Neural-network predictions.

When Ge5H9Li2O8Yb (C2221, No. 20) is calculated with ML-r²SCAN+rVV10 shifted to the HSE06 gap, the Vd is 67.